{"compound": "MgAl₂GeN₄", "space_group": "Pmn2₁", "method": "ML-r²SCAN+rVV10", "bulk modulus [GPa]": 190}
{"compound": "Nb3In on AlGaN2(000-1)", "method": "ML-DFT-r2SCAN", "interface energy [J/m²]": 0.24}
{"compound": "Cr2PRhF12", "space_group": "Fm-3m", "method": "ML-DFT-r2SCAN", "predicted band gap [eV]": 1.23}
{"compound": "Rb₆InTeP₅Se₂S₁₄", "space_group": "C2/c", "method": "ML-r²SCAN+rVV10", "mean electron effective mass [m_e]": 2.28}
{"compound": "Y₃OPS₂", "space_group": "C2/m", "system": "oxygen-on-sulfur antisite defect", "method": "ML-r²SCAN with HSE06 band edges", "remark": "further charges may be stable", "transition level above valence band (+1/0) [eV]": 0.04}
{"compound": "amorphous Ta78Zn16Zr6 oxide", "method": "ML-r²SCAN with HSE06's shift", "remark": "a learned potential made the glass; this method failed a lab check", "predicted Tauc gap [eV]": 4.70}
{"compound": "GdZnGe", "space_group": "P4/mmm", "method": "ML-DFT-PBEsol", "predicted band gap [eV]": 0.00}
{"compound": "tetragonal Ba₃In₂O₆(001) on top of rhombohedral KPrTe₂(101̄4)", "method": "ML-r²SCAN+rVV10", "remark": "this method failed a lab check", "work of separation [J/m²]": 0.83}